Approximate values from a learned model for possibly hypothetical materials

When 3C-SiC (001) contacted by V3Pd is calculated with ML-r²SCAN, the interface energy per unit area is 1.73 J m⁻².
We ran ML-r²SCAN on CuAl2 on H-terminated diamond(111) and found that its interface energy per unit area is 0.27 J m⁻².
When zinc oxide (0001) contacted by rhenium monosilicide is calculated with ML-r²SCAN, the interface energy per unit area is -0.59 J m⁻².
We ran ML-r²SCAN on c-BN (110) contacted by niobium monosulfide and found that its interface energy per unit area is 2.97 J m⁻².
We ran ML-r²SCAN on Sc3CoC4 on Si(001), with segregated O and found that its interface energy per unit area is -0.78 J m⁻².
When Zr5Te4 on AlGaN2(0001) is calculated with ML-r²SCAN, the interface energy per unit area is 0.73 J m⁻².
We ran ML-r²SCAN on 6H-SiC (000-1) contacted by trinickel boride and found that its interface energy per unit area is 1.49 J m⁻².
When AlGaN2 (000-1) contacted by tantalum nitride is calculated with ML-r²SCAN, the interface energy per unit area is -1.24 J m⁻².
We ran ML-r²SCAN on Lu5Si3 on Si(110), with segregated Ga and found that its interface energy per unit area is 0.65 J m⁻².
When SiGe (110) contacted by Zr5Si3 is calculated with ML-r²SCAN, the interface energy per unit area is 0.82 J m⁻².
We ran ML-r²SCAN on cadmium selenide (10-10) contacted by vanadium disilicide and found that its interface energy per unit area is 1.61 J m⁻².
We ran ML-r²SCAN on AlGaN2 (10-10) contacted by ruthenium dioxide and found that its interface energy per unit area is -0.32 J m⁻².